Formula & Space group & Theory & r.m.s. Fermi speed [×10⁵ m/s] \\
\hline
GeIrSn & P1 & ML-r2SCAN & 4.64 \\
CCu$_3$W$_3$ & Fd$\bar{3}$m & ML-r2SCAN & 2.43 \\
CsZn2P2 & I4/mmm & ML-r2SCAN & 5.53 \\
Au$_5$Mg$_4$Sb & P4/mmm & ML-r2SCAN & 10.0 \\